ZrTiInAl [#99] was studied in ML-r²SCAN, where its phonon-limited resistivity at 300 K equals 23.4 μΩ cm. Within ML-r²SCAN, SnAs2Ge [#139] is found to have a phonon-limited resistivity at 300 K of 11.5 μΩ cm.